Estimated by a model fitted to DFT

crystal & space group & case & functional & result \\
\hline
4H-SiC & P63mc & substitutional Pt on the Si site immediately neighbouring P at a site normally held by Si & ML-HSE06 & binding energy (positive if they attract) (P_Si(+1) + Pt_Si(0) → P_Si–Pt_Si(+1)) 0.13 eV \\
wurtzite BeO & - & nearest-neighbour configuration of interstitial H and the As-on-Be substitution & ML-HSE06 & energy released by the reaction As_Be(+3) + H_i(+1) → As_Be–H_i(+4) -2.49 eV \\
CuAu-type InGaAs2 & - & Be on In's site next to Ca on Ga's site, an ordered alloy & ML-estimated HSE06 & charge-neutral pair binding energy 0.27 eV \\
wurtzite GaN & - & C at a site normally held by N immediately neighbouring one F atom in an interstitial position & estimated HSE06 & binding energy (positive if they attract) (Fermi level at the conduction band's bottom) -0.46 eV \\
rhombohedral LaAlO3 & - & complex of a single Ge atom replacing Al and Si substituting for La at nearest-neighbour separation & ML-predicted HSE06 & fixed-charge binding energy (q = -2) 0.78 eV \\
rutile TiO2 & - & nearest-neighbour configuration of F at a site normally held by O and a single La atom replacing Ti & estimated HSE06 & stabilization energy of the pair in F_O(0) + La_Ti(-1) → F_O–La_Ti(-1) 0.16 eV \\
C & Fd-3m & Pd_C substitutional defect and one N atom in place of a host C atom side by side & ML-HSE06 & neutral binding energy 4 eV \\
rutile SnO2 & - & Be on Sn's site next to Zr on Sn's site & surrogate HSE06 & binding energy (positive if they attract) (between neutral defects) 0.53 eV \\
diamond cubic Si & Fd-3m & 1NN complex of one Cu atom in an interstitial position with one S atom in place of a host Si atom & surrogate HSE06 & binding energy for S_Si(0) + Cu_i(+1) → S_Si–Cu_i(+1) 0.94 eV \\
bixbyite In2O3 & Ia-3 & Ca_In-Zn_In complex & estimated HSE06 & binding energy with pair and constituents neutral 1.09 eV \\
2H-WSe2 & - & titanium substituting for tungsten paired with interstitial nickel & estimated HSE06 & energy gain upon Ti_W(-2) + Ni_i(+1) → Ti_W–Ni_i(-1) 1.03 eV \\
monoclinic HfO2 & - & substitutional Sr on the Hf site immediately neighbouring Te substituting for O & estimated HSE06 & binding energy (positive if they attract) (Sr_Hf(-2) + Te_O(+2) → Sr_Hf–Te_O(0)) 1.94 eV \\
alpha-Al2O3 & - & Fe_i interstitial beside a lanthanum atom occupying an aluminum site & ML-HSE06 & binding energy (positive if they attract) (Fermi level at mid-gap) 0.26 eV \\
bixbyite Sc2O3 & - & Sb on Sc's site next to Zr on Sc's site & estimated HSE06 & binding energy (positive if they attract) (Sb_Sc(-2) + Zr_Sc(+1) → Sb_Sc–Zr_Sc(-1)) 0.8 eV \\
zinc-blende ZnTe & - & La-on-Zn substitution next to Cl substituting for Te & ML-estimated HSE06 & binding energy (attraction positive) for Cl_Te(+1) + La_Zn(+1) → Cl_Te–La_Zn(+2) 0.08 eV \\
β-Si3N4 & - & Br on N's site next to interstitial N & surrogate HSE06 & binding energy for E_F pinned at the conduction band's bottom 0.37 eV \\
α-quartz SiO2 & - & interstitial Na and an interstitial Cu atom side by side & estimated HSE06 & complex binding energy, Cu_i(+1) + Na_i(+1) → Cu_i–Na_i(+2) -0.97 eV \\
Cu2O & Pn-3m & La substituting for Cu next to a N_O substitution & surrogate HSE06 & binding energy (positive if they attract) (Fermi level at mid-gap) 1.48 eV \\
wurtzite AlN & - & first-neighbour pair formed by P at a site normally held by Al and S on the N sublattice & estimated HSE06 & binding energy (positive if they attract) (P_Al(0) + S_N(+1) → P_Al–S_N(+1)) 1.06 eV \\
BN & F-43m & Ni at a B site next to interstitial Fe & ML-estimated HSE06 & complex binding energy, Ni_B(-1) + Fe_i(0) → Ni_B–Fe_i(-1) 2.37 eV \\
ZB GaAs & - & nearest-neighbour pair of the Se_As substitutional defect and the Cu interstitial & ML-estimated HSE06 & binding energy in the neutral charge state 0.58 eV \\
InGaZnO4 & P2/m & Sc_In-V_O pair, an ordered alloy & ML-HSE06 & binding energy, neutral complex from neutral partners -0.22 eV \\
monoclinic ZrO2 & - & interstitial Li in the first coordination shell of one C atom in an interstitial position & ML-HSE06 & binding energy with the Fermi level at the conduction band's bottom 0.7 eV \\
Ge-I & - & first-neighbour pair formed by an extra Li atom between lattice sites and an interstitial F atom & ML-estimated HSE06 & binding energy (positive if they attract) (Fermi level at the valence band's top) 0.31 eV \\
hexagonal La2O3 & - & interstitial K atom next to interstitial N & ML-predicted HSE06 & stabilization energy of the pair in K_i(-1) + N_i(-1) → K_i–N_i(-2) 0.34 eV \\
zinc-blende ZnSe & F-43m & first-neighbour pair formed by the In_Zn substitutional defect and the Ge_Zn substitutional defect & surrogate HSE06 & charge-neutral pair binding energy 0.19 eV \\
α-CaF2 & - & Al at a Ca site next to interstitial Cr & ML-predicted HSE06 & binding energy (positive if they attract) (between neutral defects) 1.51 eV \\
HfZrO4 & Pc & La on Zr's site next to Re on Zr's site, an ordered alloy & ML-HSE06 & complex binding energy with E_F at the host's own trapped hole's level -0.05 eV \\
romarchite (SnO) & - & nearest-neighbor pair of the oxygen vacancy and silicon replacing a tin atom & estimated HSE06 & binding energy for E_F pinned at mid-gap 0.22 eV \\
zinc-blende InP & F-43m & interstitial Be next to interstitial In & ML-estimated HSE06 & binding energy (positive if they attract) (between neutral defects) 0.75 eV \\
monoclinic Ga2O3 & - & Ga_i-Ga_i complex & ML-estimated HSE06 & reaction energy gain for Ga_i(+1) + Ga_i(+1) + 2 e⁻ → Ga_i–Ga_i(0) 0.69 eV \\
2H-MoS2 & P63/mmc & substitutional Ge on the Mo site and the S interstitial on neighbouring sites & estimated HSE06 & defect-pair binding energy for Ge_Mo(-2) + S_i(0) → Ge_Mo–S_i(-2) 0.71 eV \\